Machine-learning estimates, not calculations

* Ni(001) bonded to N-terminated MoN(11−20): surrogate r2SCAN+rVV10 (remark: this method has passed no lab check, and failed one on pairs that react) interfacial work of separation 2.7 J/m²
* Pd$_3$Te$_2$(021) (Cmcm) deposited on PdTe$_2$(0001) (P-3m1): surrogate r2SCAN+rVV10 interfacial work of separation 1.3 J/m²
* Fm-3m Co2FeAl(111) on Pm-3m FeNi3(100): surrogate r2SCAN+rVV10 interfacial work of separation 4.7 J/m²
* NbRh$_3$(100) (Pm-3m) deposited on PtSb(10-10) (P6$_3$/mmc): surrogate r2SCAN+rVV10 interfacial work of separation 2.9 J/m²
* Cu(111) on BaWO4(101) (scheelite structure): surrogate r2SCAN+rVV10 (remark: this method failed a lab check: a work of adhesion's change between two substrates) interfacial work of separation 0.5 J/m²
* Li(111) (Im-3m) deposited on ThP(100) (Fm-3m): surrogate r2SCAN+rVV10 interfacial work of separation 1.1 J/m²
* Li$_3$Sb(100) (Fm-3m) deposited on PbO(100) (Pbcm): surrogate r2SCAN+rVV10 interfacial work of separation 0.5 J/m²
* ZrW$_2$(111) (Fd-3m) deposited on NbAu$_2$(10-10) (P6/mmm): surrogate r2SCAN+rVV10 interfacial work of separation 5.7 J/m²
* V$_3$Sb(111) (Pm-3n) deposited on Fe(110) (Im-3m): surrogate r2SCAN+rVV10 interfacial work of separation 4.6 J/m²
* LaGa$_2$(10-12) (P6/mmm) deposited on TiW(100) (Fd-3m) [bcc (100)]: surrogate r2SCAN+rVV10 interfacial work of separation 3.3 J/m²
* CeO$_2$(110) (Fm-3m) deposited on CaSnO$_3$(01-12) (R-3): surrogate r2SCAN+rVV10 interfacial work of separation 1.4 J/m²
* Fd-3m LiGa(100) on I41/amd WB(112): surrogate r2SCAN+rVV10 interfacial work of separation 2.7 J/m²